Please note that all values here are machine-learned estimates of the indicated method's results, not actual calculations or measurements. Some random noise has been added.

For the binding energy for germanium containing Mo at an interstitial site and N occupying one Ge site as nearest neighbours (remark: all defects neutral), the ML-predicted HSE06 value is 2.7 eV.
Applied to LaAlO3 with one Bi atom in place of a host Al atom sitting right next to Hf at an interstitial site, ML-predicted HSE06 gives the pair binding energy (neutral charge states, negative if unbound) as 1.9 eV.
The ML-predicted HSE06 prediction for the interstitial-to-cluster binding energy of the complex formed when the O_i defect joins a complex of one vacancy and four As on adjoining lattice sites in Si (remark: all defects neutral) is 0.7 eV.
System: one Se atom in place of a host Si atom at the boundary between Si(001) and a film of Pt2Sn3 (remark: an idealized interface); functional: ML-predicted r2SCAN; best-site segregation energy (interface minus semiconductor interior): -1.80 eV.
Turning to the Cu (fcc)/Si(001) heterointerface hosting interstitial Na (remark: an idealized interface), the ML-predicted r2SCAN interface segregation energy (lowest-energy interface site minus semiconductor bulk site) amounts to -1.6 eV.
The ML-predicted r2SCAN data give the relaxed work of separation (cost per unit area of detaching the film, with the impurity on the more favourable face) for a film of Li(110) on ZrN(001) (rock salt structure) with 1.17 ML of S at the interface (remark: not checked against measurements) as 0.3 J/m2.
Q: What is the ML-predicted HSE06 pair binding strength (energy by which the neutral pair lies below its separate neutral constituents) for interstitial H in the first coordination shell of substitutional S on the N site in Si3N4 (P63/m)? A: 0.8 eV.
Question: For the Ag(001)/ZrO2(100) (polar orthorhombic hafnia structure) interface after the addition of 0.31 ML of Si (remark: not checked against measurements), what is the relaxed work of separation (cost per unit area of detaching the film, with the impurity on the more favourable face) in ML-predicted r2SCAN? Answer: 0.6 J/m².
For an overlayer of Ru(0001) on PdCoO2(01-12) (delafossite structure) with an amount of O equivalent to 2/3 ML at the buried interface (remark: this method has passed no lab check, and failed one on pairs that react), the relaxed film-substrate work of separation expected from ML-predicted r2SCAN+rVV10 is about 0.8 J/m2.
The ML-predicted HSE06 data give the pairwise binding energy for AlN with an extra Mo atom between lattice sites sitting right next to Si substituting for N (remark: all defects neutral) as 6.5 eV.
For the neutral-pair binding energy for one C atom in place of a host Ge atom next to a single S interstitial in SiGe, the ML-predicted HSE06 value is 1.1 eV.
